Rough figures, taken from calculations and perturbed at random

monoclinic hafnia, La<sub>Hf</sub>-Si<sub>Hf</sub> associate by approximate hybrid DFT (HSE06) → binding energy of the complex (Fermi energy at mid-gap, positive if bound) 0.97 eV
alpha-aluminum oxide, Ge<sub>Al</sub>-V<sub>Al</sub> associate by approximate hybrid DFT (HSE06) (remark: Ge_Al–v_Al can rearrange into a lower defect; v_Al can rearrange into a lower defect) → binding energy of the complex (neutral defects, positive if bound) 5.57 eV